Estimates from a network trained on simulations for known or invented materials (not simulated directly)

SrGa3Si15N23 (Cmcm) was studied in ML-r2SCAN, where its max. phonon frequency equals 1209 cm⁻¹. Within ML-r2SCAN+rVV10, Li2B2Se5 (C2/c) is found to have a max. phonon frequency of 707 cm⁻¹. Dy4Rb5Ge4O16F (I-4) was studied in ML-r2SCAN, where its max. phonon frequency equals 837 cm⁻¹. Within ML-r2SCAN, RhGe2P3 (Imm2) is found to have a max. phonon frequency of 434 cm⁻¹. ZnCaSr3O6 (R-3c) was studied in ML-r2SCAN+U, where its max. phonon frequency equals 558 cm⁻¹. LiSrPS4 (I41/acd) was studied in ML-r2SCAN, where its max. phonon frequency equals 599 cm⁻¹. Within ML-r2SCAN+U, In2Fe3Co3O12 (R-3) is found to have a max. phonon frequency of 708 cm⁻¹. Rh7PdAgFe7 (Im-3m) was studied in ML-r2SCAN, where its max. phonon frequency equals 273 cm⁻¹. Cu3Sr2Sb4 (P63/mmc) was studied in ML-r2SCAN, where its max. phonon frequency equals 200 cm⁻¹. Within ML-r2SCAN+rVV10, C14H16Sb14Hf (C2/m) is found to have a max. phonon frequency of 3134 cm⁻¹. Y6Ag22Al (Fm-3m) was studied in ML-r2SCAN, where its max. phonon frequency equals 223 cm⁻¹. GaRbH4 (Pnma) was studied in ML-r2SCAN, where its max. phonon frequency equals 1938 cm⁻¹. TaScHfCs2O7 (P42nm) was studied in ML-r2SCAN, where its max. phonon frequency equals 857 cm⁻¹. ordered ZnSe0.2Te0.8 (P3m1) was studied in ML-r2SCAN, where its max. phonon frequency equals 225 cm⁻¹. AlAu2O3N (Cmmm) was studied in ML-r2SCAN, where its max. phonon frequency equals 1060 cm⁻¹. Fe2TlSe3 (P21/m) was studied in ML-r2SCAN, where its max. phonon frequency equals 304 cm⁻¹.